Machine-learning estimates, not calculations

crystal	symmetry	case	theory	remark	result
polar orthorhombic HfO2	-	Lu at a Hf site next to a Fe_i interstitial	surrogate HSE06	-	reaction energy gain for Lu_Hf(-1) + Fe_i(0) → Lu_Hf–Fe_i(-1) 0.16 eV
bixbyite Y2O3	-	extra H atom between lattice sites and a single Ni interstitial on neighbouring sites	ML-estimated HSE06	shallow levels aren't counted	+3/+2 transition level relative to the CBM (downward) 4.06 eV
4H-SiC	P63mc	nearest-neighbor pair of substitutional Ca on the Si sublattice and Al replacing a Si atom	ML-estimated HSE06	-	binding energy with the Fermi level at the valence band's top 0.5 eV
h-BN	-	Na atom at an interstitial site beside substitutional Zr on the B sublattice	ML-estimated HSE06	-	binding energy (positive if they attract) (Zr_B(+1) + Na_i(+1) → Zr_B–Na_i(+2)) -0.32 eV
crystalline InGaZnO4, with Ga and Zn ordered in rows	-	Ti on the In sublattice as a nearest neighbour of W at a site normally held by Ga	ML-HSE06	-	binding energy (positive if they attract) (between neutral defects) -0.21 eV
2H-WS2	P63/mmc	Ba_W-Sb_W complex	surrogate HSE06	-	stabilization energy of the pair in Ba_W(0) + Sb_W(-1) + h⁺ → Ba_W–Sb_W(0) 0.61 eV
ZrSiO4	I41/amd	one Ni atom in an interstitial position next to Mg occupying one Zr site	ML-HSE06	-	binding energy (positive if they attract) (Mg_Zr(-2) + Ni_i(+2) → Mg_Zr–Ni_i(0)) 2.44 eV
α-Al2O3	-	Al vacancy directly beside a vacancy on the Al sublattice	ML-estimated HSE06	shallow levels aren't counted	distance of the -3/-4 level below the conduction band 5.72 eV
beta-Ga2O3	C2/m	Be on Ga's site next to Mo on Ga's site	surrogate HSE06	-	pair binding energy for a Fermi level at mid-gap 0.94 eV
α-BeO	-	F on O's site next to Se on O's site	surrogate HSE06	shallow levels aren't counted	position of the +3/+2 level above the VBM 0.43 eV
monoclinic ZrO2	-	substitutional In on the Zr sublattice next to a Mg_Zr substitution	surrogate HSE06	shallow levels aren't counted	thermodynamic 0/-1 level above the valence band 1.01 eV
Sc2O3	-	Ta in interstitial configuration in charge state +5, bixbyite	ML-predicted r2SCAN	-	migration enthalpy 2.69 eV
Si2N2O	Cmc21	O substituting for N next to Be substituting for Si	surrogate HSE06	shallow levels aren't counted	+1/0 thermodynamic level (from VBM) 0.2 eV
hexagonal La2O3	P-3m1	substitutional nitrogen on the oxygen sublattice paired with silicon in place of one lanthanum atom	ML-HSE06	shallow levels aren't counted	transition level above valence band (0/-2) 4.75 eV
wurtzite GaN	-	interstitial Cl with Mg on the Ga sublattice as its nearest neighbour	surrogate HSE06	-	binding energy (Fermi level at the valence band's top) 1 eV
Ag	-	F_Ag + V_Ag complex, fcc	surrogate r2SCAN	-	activation energy for migration 0.47 eV
zinc-blende GaSb	-	N_Sb-H_i complex	ML-predicted HSE06	-	complex binding energy, N_Sb(0) + H_i(-1) → N_Sb–H_i(-1) 1.27 eV
TaN	P-6m2	Na on N moving with a neighbouring V_N, WC-type	surrogate r2SCAN	-	kinetic barrier to long-range diffusion 4.38 eV
SrTiO3	-	In interstitial with charge +1, tetragonal	ML-predicted r2SCAN	-	kinetic barrier to long-range diffusion 1.02 eV
2H-AlN	-	complex of Fe at an Al site and Ga in place of one Al atom	surrogate HSE06	shallow levels aren't counted	transition level above valence band (+1/0) 0.44 eV
periclase (MgO)	-	nearest-neighbor pair of a fluorine atom at an interstitial site and germanium in place of one magnesium atom	ML-predicted HSE06	-	reaction energy gain for Ge_Mg(+2) + F_i(-1) → Ge_Mg–F_i(+1) 1.11 eV
bulk 2H-WSe2	-	complex of I on the Se site and Nb substituting for W	ML-predicted HSE06	-	binding energy of the neutral pair 1.99 eV
alpha-Ge	-	complex of phosphorus in place of one germanium atom and an extra, interstitial manganese atom	ML-estimated HSE06	-	complex binding energy for total charge 0 0.3 eV
diamond (C)	-	extra Be atom between lattice sites and an extra H atom between lattice sites side by side	estimated HSE06	shallow levels aren't counted	transition level above valence band (+1/0) 2.42 eV
zincite (ZnO)	-	lithium atom at an interstitial site beside an oxygen vacancy	estimated HSE06	-	defect-pair binding energy for v_O(+2) + Li_i(+1) → v_O–Li_i(+3) -0.88 eV
anatase TiO2	-	Sb_Ti–V_Ti pair [-3]	ML-estimated HSE06	-	migration barrier 2.66 eV
SnO2	-	Br interstitial carrying total charge -1, rutile	ML-HSE06	-	migration barrier 0.4 eV
CaF2	Fm-3m	C_F-Cl_F complex	ML-HSE06	-	pair binding energy (C_F(0) + Cl_F(0) → C_F–Cl_F(0)) 1.27 eV
beta-Si3N4	-	Re on the Si site paired with Se replacing a N atom	estimated HSE06	shallow levels aren't counted	transition level above valence band (-1/-2) 4.73 eV
cuprite Cu2O	-	Mn at an interstitial site with interstitial Cr as its nearest neighbour	ML-estimated HSE06	shallow levels aren't counted	+3/+2 level relative to the VBM 0.29 eV
bixbyite In2O3	-	Zr_int in the +2 charge state	estimated HSE06	-	hopping barrier for long-range diffusion 1.86 eV
rhombohedral LaAlO3	-	As_Al-Cu_i complex	ML-predicted HSE06	shallow levels aren't counted	+1/-1 thermodynamic level below the CBM 0.82 eV